* BaZn3GeN4 (Imm2): ML-r2SCANh (remark: without LO-TO splitting) top optical phonon 734 cm⁻¹
* CaMnOSe (Cmc2_1): ML-r2SCAN0 static permittivity 9.7
* La2NiSb6 (P-3m1): ML-r²SCAN bulk modulus 65 GPa
* Cr(110) contact to single-layer PtSe2: ML-r2SCAN+rVV10 unrelaxed work of separation 2.25 J/m²
* Hf2IrZn (P2_1/m): ML-r²SCAN resistivity at 300 K 47 μΩ cm
* Sr4InZn2 (P3): ML-r²SCAN plasma frequency 1.81 eV
* TiCuP2Se6 in bilayer form: ML-r2SCAN+rVV10 (remark: this method failed a lab check) work of separation 0.278 J/m²
* Td-WTe2 contact to single-layer Bi2Te3: ML-r2SCAN+rVV10 with HSE06 band edges (remark: this method failed a lab check) electron barrier -0.25 eV
* a-SiO2/(Rb,Sr)O_x/a-HfO2 (interlayer with Rb:Sr = 50:50 and 10.9×10¹⁴ cations cm⁻²): ML-r²SCAN (remark: a learned potential made the glass; this method failed a lab check; the HfO2 is largely crystalline) threshold shift -1.766 V
* Pb3HgTi4O12 (I4mm), temperature: 300 K: ML-r²SCAN isotopically pure lattice thermal conductivity 2.15 W/(m K)
* K7Nb2BiO11 (Pm): ML-HSE estimated band gap 3.50 eV
* BiCuO3 (R3): ML-r2SCAN+U and HSE06 static permittivity 28.3